Properties predicted by machine learning for real and hypothetical materials (not calculations):

We ran ML-r2SCAN+rVV10 on PrH2(110) (Fm-3m) deposited on Lu(0001) (P6_3/mmc) (remark: this method failed a lab check) and found that its work of separation W_sep is 1.7 J/m^2.